# Estimates from a network trained on simulations for real and hypothetical materials

Q: What does ML-r²SCAN+rVV10 give for the wolframite-type InTaO4(−111)/Ag(001) interface (remark: this method failed a lab check)?
A: The separation work is 0.89 J m-2.

Task: estimate the ML-r²SCAN+rVV10 result for the B-type pentoxide-type Nb2O5(100)/Be(0001) interface (remark: this method failed a lab check).
Answer: separation work 1.16 J m-2

Task: estimate the ML-r²SCAN+rVV10 result for CuAu(101) on Pd2Si(11−21) (Fe2P structure) (remark: this method failed a lab check).
Answer: separation work 2.64 J m-2

Task: estimate the ML-r²SCAN+rVV10 result for Au(111) on SrF2(111) (fluorite structure) (remark: this method failed a lab check).
Answer: separation work 0.43 J m-2

Task: estimate the ML-r²SCAN+rVV10 result for Pd(111) on TaN(001) (rock salt structure) (remark: this method failed a lab check).
Answer: separation work 3.77 J m-2

Q: What does ML-r²SCAN+rVV10 give for the CuAl2-type Ni2B(112)/Cr(110) interface (remark: this method failed a lab check)?
A: The separation work is 4.43 J m-2.

Task: estimate the ML-r²SCAN+rVV10 result for the orthorhombic perovskite-type NaTaO3(120)/Cr(110) interface (remark: this method failed a lab check).
Answer: separation work 1.66 J m-2

Q: What does ML-r²SCAN+rVV10 give for the Al-terminated 211 MAX-type V2AlC(0001)/Au(111) interface (remark: this method failed a lab check)?
A: The separation work is 3.06 J m-2.

Task: estimate the ML-r²SCAN+rVV10 result for the rock salt-type SrO(001)/Cu(001) interface (remark: this method failed a lab check).
Answer: separation work 0.91 J m-2

Task: estimate the ML-r²SCAN+rVV10 result for Ru(0001) on Sr-ended SrVO3(001) (cubic perovskite structure) (remark: this method failed a lab check).
Answer: separation work 1.14 J m-2

Q: What does ML-r²SCAN+rVV10 give for Nb(110) on TaN(11−20) (ε-TaN structure) (remark: this method failed a lab check)?
A: The separation work is 3.74 J m-2.

Q: What does ML-r²SCAN+rVV10 give for the Si-terminated caesium chloride-type RuSi(111)/TiAl(101) interface (remark: this method failed a lab check)?
A: The separation work is 3.46 J m-2.

Task: estimate the ML-r²SCAN+rVV10 result for the CuAl2-type Ni2B(112)/Zr(0001) interface (remark: this method failed a lab check).
Answer: separation work 4.60 J m-2

Task: estimate the ML-r²SCAN+rVV10 result for the anti-CdI2-type Ta2C(0001)/Ni(111) interface (remark: this method failed a lab check).
Answer: separation work 5.60 J m-2

Task: estimate the ML-r²SCAN+rVV10 result for Sb(0001) on VN(001) (rock salt structure) (remark: this method failed a lab check).
Answer: separation work 0.64 J m-2

Task: estimate the ML-r²SCAN+rVV10 result for the rock salt-type SrO(110)/Re(0001) interface (remark: this method failed a lab check).
Answer: separation work 1.50 J m-2

Q: What does ML-r²SCAN+rVV10 give for Zr(0001) on Li3PO4(010) (lithiophosphate structure) (remark: this method failed a lab check)?
A: The separation work is 0.97 J m-2.

Task: estimate the ML-r²SCAN+rVV10 result for the ThH2-type Pt2Si(112)/Al3Sc(111) interface (remark: this method failed a lab check).
Answer: separation work 3.12 J m-2

Task: estimate the ML-r²SCAN+rVV10 result for the rutile-type SnO2(100)/Sr(111) interface (remark: this method failed a lab check).
Answer: separation work 2.90 J m-2

Task: estimate the ML-r²SCAN+rVV10 result for the anti-rutile-type Ti2N(101)/Au(111) interface (remark: this method failed a lab check).
Answer: separation work 3.07 J m-2

Task: estimate the ML-r²SCAN+rVV10 result for the rock salt-type TiN(001)/AgMg(110) interface (remark: this method failed a lab check).
Answer: separation work 1.31 J m-2

Task: estimate the ML-r²SCAN+rVV10 result for the delafossite-type PdCoO2(01−12)/In(101) interface (remark: this method failed a lab check).
Answer: separation work 1.65 J m-2

Task: estimate the ML-r²SCAN+rVV10 result for the Ta-terminated 211 MAX-type Ta2AlC(0001)/Cu(001) interface (remark: this method failed a lab check).
Answer: separation work 4.46 J m-2

Q: What does ML-r²SCAN+rVV10 give for the calcium hexaboride-type YB6(111)/Cd(0001) interface (remark: this method failed a lab check)?
A: The separation work is 0.89 J m-2.